Estimates, from a fitted model

ML-estimated Debye temperature [K]:
NdAgNi4 323
CuMo2O8Sc 412
FeMnO6Sc2 561
La0.76Dy0.24AgSb2 244
AlDyPt 232
Cs3Nb8O21 358
AuRuSi 307
Sm0.9Y0.1CuSn 308